Rough figures, taken from calculations and perturbed at random

Calculations on the V_Sc defect paired with substitutional Zr on the Sc site at nearest-neighbour distance in bixbyite Sc2O3 with approximate HSE06 yield an equilibrium binding energy at mid-gap of 0.83 eV.